Neural-network predictions for real and hypothetical materials (not simulated directly).

ML-DFT-r2SCAN run on MgY2S4 (space group P4/mmm, #123) finished: optical permittivity ε_opt = 5.58
ML-DFT-HSE06 run on BaAlBO4 (space group P4/mmm, #123) finished: optical permittivity ε_opt = 2.97
ML-DFT-r2SCAN run on SrPrAlO4 (space group I4mm, #107) finished: electronic part of the relative permittivity at the r²SCAN level = 3.96
ML-DFT-HSE06 run on Zn3(AsO4)2 (space group Cmce, #64) finished: optical permittivity ε_opt = 3.37
ML-DFT-HSE06 run on calciotantite (CaTa4O11) finished: optical permittivity ε_opt = 4.43
ML-DFT-HSE06 run on LiPS2 (space group R-3m) finished: optical permittivity ε_opt = 8.4
ML-DFT-HSE06 run on Sr5BaTe6 (space group C2/m, #12) finished: optical permittivity ε_opt = 5.32
ML-DFT-HSE06 run on La35ScMo6O72 (space group P1) finished: optical permittivity ε_opt = 4.07
ML-DFT-HSE06 run on NaCoHf2F11 (space group C2/m, #12) finished: optical permittivity ε_opt = 2.12
ML-DFT-HSE06 run on Sc2Ga4Ag6Se3S9 (space group Amm2, #38) finished: optical permittivity ε_opt = 6.30
ML-DFT-HSE06 run on SiHgMo2Pb6O15 (space group P-3m1) finished: optical permittivity ε_opt = 4.63
ML-DFT-r2SCAN run on Mg2Nb2O7 (space group P-1, #2) finished: optical permittivity ε_opt = 3.77
ML-DFT-r2SCAN run on BiFeB13C (space group Ima2, #46) finished: electronic part of the relative permittivity at the r²SCAN level = 12.6
ML-r²SCAN and r²SCAN+rVV10 run on CsSnIBr2 (space group P-4n2, #118) finished: optical permittivity ε_opt = 6.25
ML-DFT-HSE06 run on Zn15V16SbO48 (space group P1, #1) finished: optical permittivity ε_opt = 4.79
ML-DFT-r2SCAN run on Sr2SnSiN4 (space group P21, #4) finished: electronic part of the relative permittivity at the r²SCAN level = 5.08